Machine-learning estimates, not calculations

crystal	symmetry	system	functional	remark	transition level above valence band (+2/+1) [eV]
monoclinic HfO₂	P2₁/c, monoclinic	Lu replacing Hf neighboring an interstitial Co atom	estimated HSE06	shallow levels aren't counted	1.57